Estimates from a network trained on simulations for possibly hypothetical materials

Ru (0001)/AuSn4 (010) interface
functional: ML-r2SCAN+rVV10
remark: this method failed a lab check
work of separation per unit area: 2.71 J m⁻²

CuAu (101)/Sr-ended SrHfO3 (010) interface
functional: ML-r2SCAN+rVV10 with HSE06 band edges
Schottky barrier Φn: 3.04 eV

Hf2Ca3H2O8 (Cmcm)
functional: ML-r2SCAN+rVV10, averaged at 300 K
⟨mh*⟩: 3.15 m0

bilayer LaAgBr
functional: ML-r2SCAN+rVV10
remark: this method failed a lab check
separation energy per unit area: 0.257 J m⁻²